{"compound": "Sr2Rh2Te", "space_group": "C2/c, no. 15", "method": "ML-DFT-r2SCAN", "unscreened plasma energy of free electrons [eV]": 1.65}
{"compound": "Y2Rh5ZnPd2", "space_group": "P4/mbm, no. 127", "method": "ML-DFT-r2SCAN", "unscreened plasma energy of free electrons [eV]": 3.69}
{"compound": "BaAg4Sb2", "space_group": "R-3m, no. 166", "method": "ML-DFT-r2SCAN", "unscreened plasma energy of free electrons [eV]": 2.28}
{"compound": "Sc2AuGa3", "space_group": "Pmm2, no. 25", "method": "ML-DFT-r2SCAN", "unscreened plasma energy of free electrons [eV]": 4.39}
{"compound": "Y3Mg3CuAuAl", "space_group": "Pm, no. 6", "method": "ML-DFT-r2SCAN", "unscreened plasma energy of free electrons [eV]": 3.35}
{"compound": "Nb5Pt6Ga", "space_group": "Immm", "method": "ML-DFT-r2SCAN", "unscreened plasma energy of free electrons [eV]": 4.31}
{"compound": "Mg2RhAu7", "space_group": "P-4m2, no. 115", "method": "ML-DFT-r2SCAN", "unscreened plasma energy of free electrons [eV]": 5.01}
{"compound": "Y2AgPt3Zn4", "space_group": "P-4m2", "method": "ML-DFT-r2SCAN", "unscreened plasma energy of free electrons [eV]": 4.96}
{"compound": "Lu2CuGa3", "space_group": "P3m1, no. 156", "method": "ML-DFT-r2SCAN", "unscreened plasma energy of free electrons [eV]": 2.77}
{"compound": "SrNb4Zn4Cu4Pt", "space_group": "P21/m", "method": "ML-DFT-r2SCAN", "unscreened plasma energy of free electrons [eV]": 2.66}
{"compound": "ZrTa4Sn5", "space_group": "P4/mmm, no. 123", "method": "ML-DFT-r2SCAN", "unscreened plasma energy of free electrons [eV]": 4.16}
{"compound": "Sc4GaC2S", "space_group": "P-6m2, no. 187", "method": "ML-DFT-r2SCAN", "unscreened plasma energy of free electrons [eV]": 3.27}